Calculated results with some random noise added

c-diindium trioxide, (C_O–Mo_In) defect complex; approximate DFT-HSE06 (remark: C_O–Mo_In(+6) has rearranged away from the named sites; C_O–Mo_In(+6) may not be converged; the host may rearrange around C_O–Mo_In(+6); the host may rearrange around C_O(+4); a level of C_O–Mo_In may be missing); association energy for C_O^{••••} + Mo_In^{••} → (C_O–Mo_In)^{••••••} (positive means attraction): -2.64 eV
CuAu-I ordered InGaAs2, (S_As–V_Ga) defect complex, chemically ordered alloy; approximate DFT-HSE06 (remark: S_As–v_Ga(0) may not be converged; v_Ga can rearrange into a lower defect); association energy for neutral defects (positive means attraction): 1.04 eV